Estimated by a model fitted to DFT

We ran surrogate HSE06 on Be on Hf's site next to a vacancy of Zr in HfZrO4 (Pc) (an ordered alloy) and found that its fixed-charge binding energy for Be_Hf(-2) + v_Zr(-4) → Be_Hf–v_Zr(-6) is -0.6 eV. We ran estimated HSE06 on a nearest-neighbor pair of an extra, interstitial Be atom and substitutional P on the Hf sublattice in monoclinic HfO2 (remark: shallow levels aren't counted) and found that its thermodynamic -1/-3 level above the valence band is 5.11 eV.